Estimated by a model fitted to DFT

Pm-3m LiTl (110) grown on I4/mcm Mo5Ge3 (101)
functional: ML-estimated r2SCAN+rVV10
ideal work of separation: 1.84 J/m²

I4/m Nb21S8(100) on P63/mcm Y5Ge3(10-10)
functional: ML-estimated r2SCAN+rVV10
ideal work of separation: 2.63 J/m²